Machine-learning estimates, not calculations

sapphire (Al2O3), complex of Cl on the O site and Na replacing an Al atom
functional: estimated HSE06
binding energy associated with Cl_O(+1) + Na_Al(0) → Cl_O–Na_Al(+1): 1.4 eV

ZnS (F-43m), interstitially diffusing As with charge 0, zinc-blende
functional: surrogate r2SCAN
activation energy for migration: 0.7 eV

zinc-blende InP (F-43m), Be_i interstitial beside substitutional phosphorus on the indium sublattice
functional: ML-estimated HSE06
fixed-charge binding energy (q = +2): 1.26 eV

diamond-cubic Ge, Fe_i interstitial paired with a H_i interstitial
functional: estimated HSE06
neutral binding energy: 1.45 eV

β-Si3N4, Be_Si-Mn_Si complex
functional: ML-HSE06
remark: shallow levels aren't counted
E(-1/-2) − E_VBM: 2.44 eV

β-Ga2O3, nearest-neighbor pair of the oxygen vacancy and a Ba_Ga substitution
functional: ML-estimated HSE06
binding energy for all-neutral constituents: 2.64 eV

4H-SiC, F on C's site next to interstitial Na
functional: ML-HSE06
remark: shallow levels aren't counted
E(+3/+2) − E_VBM: 0.35 eV

rhombohedral LaAlO3, Ga_O-Sc_La complex
functional: estimated HSE06
remark: shallow levels aren't counted
position of the +1/0 level above the VBM: 3.02 eV